compound & symmetry & case & method & remark & midgap formation energy [eV] \\
\hline
Hf2TiS6 & C2/m, #12 & Ni-on-Ti substitution, in the growth that favours it most & ML-r2SCAN+rVV10 with HSE06 band edges & further charges may be stable & 1.2 \\
Ba2ZrTiO6 & Fm-3m, #225 & Sc-on-Zr substitution, in the growth that favours it most & ML-r2SCAN with HSE06 band edges & further charges may be stable & -0.3 \\
Cu2Al2SeS3 & C2, #5 & P-on-S substitution, in the growth that favours it most & ML-r2SCAN with HSE06 band edges & further charges may be stable & 0.6 \\
CaZnO2 & Pna2_1, #33 & Sn-on-Zn substitution, in the growth that favours it most & ML-r2SCAN with HSE06 band edges & further charges may be stable & 0.1 \\